ML-r2SCAN+rVV10 predicts that the Si-terminated A15-structured Mo3Si(110)–Pt3Sn(111) interface (remark: this method failed a lab check) has a work of separation of 3.40 J/m2.
ML-DFT (r2SCAN) predicts that the Sr5P3 (102) surface in I4/mcm has a γ_surf of 0.62 J/m2.
ML-r2SCAN+D3 predicts that amorphous As–Te (34 at.% As and 66 at.% Te) (remark: a learned potential made the glass) has a predicted bandgap without tail states of 0.94 eV.
ML-r2SCAN+rVV10 gives the Ta-terminated ε-Fe2N-structured Ta2N(0001)–Pt(111) interface (remark: this method failed a lab check) a work of separation of 6.21 J/m2.
ML-r2SCAN+rVV10 gives Hf2Se in P63/mmc a ΔE_f of -0.91 eV/atom.
ML-r2SCAN+rVV10 with HSE06 band edges predicts that cubic Ta(110) on monoclinic AlGa3N4(010) [wurtzite (11-20)] (remark: this method failed a lab check) has an E_c − E_F at the interface of 1.12 eV.
ML-DFT (r2SCAN) predicts that NiGe2O5 in P-1 (calculated at 300 K) has a lattice thermal conductivity without isotope scattering of 10.4 W m⁻¹ K⁻¹.
ML-DFT (r2SCAN) gives a neutral missing carbon atom in Ca3TeIrC4 in P1 (in the carbon-rich limit) a ΔE_f of 1.27 eV.